Task: estimate the ML-hybrid DFT (HSE06) result for tetragonal NdOBr (neodymium oxybromide) (P4/nmm).
Answer: high-frequency dielectric constant 4.06

Task: estimate the ML-r2SCAN+rVV10 result for (ZnO)$_{0.72}$(MgO)$_{0.28}$ glass (remark: a learned potential made the glass).
Answer: density 4.78 g/cm³